formula; symmetry; system; method; remark; result
ThRh₃(110) grown on Ba₂ZnO₃(001); -; -; ML-r2SCAN+rVV10; this method failed a lab check; work of separation per unit area 1.84 J m⁻²
Rh(111)–1L-GeS interface; -; -; ML-r2SCAN+rVV10 with HSE06 band edges; this method failed a lab check; electron barrier height 0.89 eV
KNaGa₂Sn₂Se₈; Cm; -; ML-r²SCAN; -; r2SCAN-BTE orientationally averaged lattice thermal conductivity at 300 K in the isotopically pure limit 0.44 W/(m·K)
CdZnSe₂; P3m1; Zn vacancy, in the growth environment that most promotes this defect; ML-r2SCAN+rVV10 with HSE06 band edges; further charges may be stable; ΔH_f (E_F = E_VBM + E_g/2) 1.24 eV
junction between β-AlIn₀.₂₅Ga₀.₇₅O₃ and β-(Al₀.₇₅Ga₀.₂₅)₂O₃, (001) orientation, at the in-plane lattice constant of β-Al₀.₅Ga₁.₅O₃; -; -; an ML model of a dielectric-dependent hybrid + SOC; this method failed a lab check; valence-band edge of β-AlIn₀.₂₅Ga₀.₇₅O₃ above that of β-Al₁.₅Ga₀.₅O₃ 0.19 eV
BeS(110) grown on HfN(100); -; -; ML-r2SCAN+rVV10; this method failed a lab check; work of separation per unit area 1.14 J m⁻²
junction between β-InScO₃ and β-(In₀.₁₂₅Ga₀.₈₇₅)₂O₃, (2̄01) orientation, at the in-plane lattice constant of β-Ga₂O₃; -; -; an ML model of a dielectric-dependent hybrid + SOC; this method failed a lab check; valence-band edge of β-InScO₃ above that of β-In₀.₂₅Ga₁.₇₅O₃ 0.39 eV
NbS₂I₂ in bilayer form; -; -; ML-r2SCAN+rVV10; this method failed a lab check; separation energy per unit area 0.225 J m⁻²
Gd₂NCl₃; P1̄; temperature: 300; ML-r2SCAN+rVV10; -; r2SCAN-BTE orientationally averaged lattice thermal conductivity at 300 K in the isotopically pure limit 1.20 W/(m·K)
amorphous SiO2/HfO2 with an oxide layer of 50% Ga and 50% Li; -; -; ML-r²SCAN; "a learned potential made the glass; this method failed a lab check; the HfO2 is largely crystalline"; threshold voltage shift ΔV_th -0.529 V
amorphous 50Al₂O₃–24.6BaO–21.5SiO₂–3.8B₂O₃ (mol%); -; -; ML-r2SCAN with HSE06's shift; "a learned potential made the glass; this method failed a lab check"; predicted optical band gap (Tauc) 5.92 eV
Mg2In3HgRh3O12; P4122; (110) surface, from the bulk band edges; ML-r²SCAN; -; ionisation energy 4.95 eV